Neural-network predictions for materials that may not exist (not calculations):

ReK₂RbCs₂O₆ in C2/m / ML-r2SCAN shifted to the HSE06 gap / onset of direct absorption at 1 per μm 3.90 eV
Au₃Cu₅Zn₆Ti₃Sc₃ in P31m / ML-r²SCAN / bulk over shear modulus 2.79
PdFe₄Hf in F4̄3m / ML-r²SCAN / wavelength (dip in reflectance) 419 nm
Tl₄RuBr₂ in C2/m / ML-r2SCAN+rVV10 and r2SCAN / electron Frohlich coupling 1.35
SnAu₂MgS₄ in P2 / ML-r2SCAN + SOC / valence spin splitting coefficient α 0.1874 eV Å
SiRu₂O₆ in P2₁/c / ML-r²SCAN / highest polar longitudinal frequency 868 cm-1
Ti3Nb2Bi in P-3m1 / ML-r²SCAN / rms Fermi velocity 2.40 ×10⁵ m/s
Ta₅S₃N₅O₂ in P2₁/m / ML-r2SCAN+rVV10 / density 8.30 g/cm³
Pt₇Zn₄Ag₃ in C2/m / ML-r²SCAN / states at the Fermi level 0.327 per eV per atom
AlScSr₂S₅ in Cmc2₁ / ML-r2SCAN+rVV10 and r2SCAN / largest longitudinal d 3.7 pC/N
AuRe₁₂Si₃ in P4/mmm / ML-r²SCAN / formation energy with spin-orbit coupling -0.02 eV/atom
Ag₄SO₄ in I4̄2m / ML-r²SCAN / volume 15.2 Å³ per atom